## a-HfLaON (22.1 at.% Hf, 15.4 at.% La, 53.2 at.% O and 9.4 at.% N)
ML-r2SCAN+rVV10 results
remark: a learned potential made the glass
mean bond length: 2.283 angstrom